These calculated values have been blurred a little, so none is exact

approximate HSE06 predicts that Sn on Hf's site next to interstitial Li in monoclinic HfO2 has a binding energy evaluated at mid-gap of 0.03 eV.